Machine-learned estimates follow: all values approximate what the named method would give, and none is a calculation or measurement. Some random noise has been added.

Property: work of adhesion (energy per area to part the interface into relaxed surfaces, leaving the impurity where the energy is lower); system: the Co (0001)-on-Ti-terminated PbTiO$_3$ (100) (tetragonal perovskite type) interface carrying O at 1.5 atoms per nm² (remark: this method failed a lab check: a work of adhesion's change between two substrates); ML-estimated r2SCAN+rVV10 value: about 1.2 J/m2.
The predicted binding energy (neutral pair from neutral constituents, positive if bound) for Ba on Si's site next to Cu on Si's site in diamond cubic Si (Fd-3m), using ML-estimated HSE06, is about 1.68 eV.
With ML-estimated r2SCAN+rVV10, the relaxed work of separation for K (110) bonded to B-terminated Ta$_2$B (001) (CuAl2 type) with 10.5 atoms/nm² of H in between (remark: this method has passed no lab check, and failed one on pairs that react) is 0.95 J/m2.
The complex binding energy (> 0 is attractive) for neutral pair from neutral constituents that ML-estimated HSE06 assigns to a Sb substitutional on F adjacent to a Si substitutional on F in fluorite CaF₂ is 1.8 eV.
For the binding energy (positive if they attract) (between neutral defects) for a complex of a vacancy on the Ge sublattice and a La dopant on a Ge site in zincblende Si0.5Ge0.5 (F-43m, #216, an ordered alloy), the ML-estimated HSE06 value is 3.0 eV.
Using ML-estimated HSE06, we find that the binding energy (positive if they attract) (between neutral defects) for the indium–gold complex (In_{Si}–Au_{i}) in zinc-blende Si0.5Ge0.5 (an ordered alloy) is 0.93 eV.
The value we adopt for the ML-estimated r²SCAN segregation energy per atom (most stable interface position minus a position inside the semiconductor) of a single Cu interstitial at the Si (100) face beneath a layer of a-Ho$_2$Si$_2$O$_7$ (remark: an idealized interface; a learned potential made the glass) is about -1.1 eV.
Within ML-estimated r²SCAN, the segregation energy (final minus initial energy as the dopant leaves the semiconductor interior for the best interface site) for the B_i defect at an interface site in the Sc/SiGe (100) stack (remark: an idealized interface) comes to -3.5 eV.
The binding energy (positive if they attract) (between neutral defects) for Cu in an interstitial position adjacent to a La-on-Si substitution in zinc-blende SiGe (F-43m, ordered arrangement of the alloy atoms), according to ML-estimated HSE06, is 1.80 eV.
For the NiAl (110)/YF$_3$ (010) (β-YF3 type) junction incorporating 1.1e15 Zr atoms per square centimetre (remark: this method failed a lab check: a work of adhesion's change between two substrates), we find the ML-estimated r2SCAN+rVV10 work of separation (relaxed, with the impurity staying on whichever surface gives the lower energy) to be 1.0 J/m2.
When the Rh (001)/PdCoO$_2$ (01$\bar{1}$2) (delafossite type) interface with 5.8e14 N atoms per square centimetre (remark: not checked against measurements) is treated with ML-estimated r²SCAN, the relaxed work of separation (impurity left on the energetically preferred surface) is about 0.98 J/m2.
If you need the interface segregation energy for CoSi$_2$ on Ge (111) with substitutional As at the interface (remark: an idealized interface), ML-estimated r²SCAN gives -1.1 eV.
For the Au$_\text{i}$-S$_\text{Ge}$ complex in diamond-cubic germanium (Fd$\bar{3}$m), the association energy for neutral pair from neutral constituents (isolated defects minus complex) expected from ML-estimated HSE06 is 1.8 eV.
